Estimated by a model fitted to DFT

Crystal	Space group	Case	Method	Migration barrier [eV]
CdTe	F-43m	Zr diffusing interstitially, zinc-blende, +3 charge state	estimated hybrid DFT (HSE06)	1.36